According to ML-r2SCAN, trigonal HfZrSnB (space group P-3m1) has a plasma energy of 4.0 eV.
According to ML-r2SCAN, AlZn8In2 (space group Cmcm) has a plasma energy of 6.7 eV.
According to ML-r2SCAN, HfAu4Ga3 (space group R-3m) has a plasma energy of 5.3 eV.
According to ML-r2SCAN, Ag3Be2Se4 (space group P-1) has a plasma energy of 2.1 eV.
At the ML-r2SCAN level, monoclinic Sr<sub>24</sub>In<sub>2</sub>CoAu<sub>6</sub> (space group C2/m) shows a plasma energy of 1.6 eV.
According to ML-r2SCAN, tetragonal ScPd<sub>2</sub>Ag (space group I4/mmm) has a plasma energy of 4.6 eV.
According to ML-r2SCAN, monoclinic LaYMg (space group P2/m) has a plasma energy of 2.3 eV.
At the ML-r2SCAN level, tetragonal BaGeN (space group P4/nmm) shows a plasma energy of 3.9 eV.
At the ML-r2SCAN level, tetragonal V<sub>3</sub>Re<sub>2</sub>Ni<sub>3</sub>PtW<sub>2</sub> (space group I-4) shows a plasma energy of 2.8 eV.
At the ML-r2SCAN level, tetragonal TaTiZn<sub>2</sub>Pd<sub>9</sub> (space group P4mm) shows a plasma energy of 3.3 eV.
According to ML-r2SCAN, orthorhombic BaScGe<sub>4</sub> (space group Immm) has a plasma energy of 4.2 eV.
At the ML-r2SCAN+rVV10 level, tetragonal Y<sub>2</sub>ZnBi<sub>4</sub> (space group P-4m2) shows a plasma energy of 4.8 eV.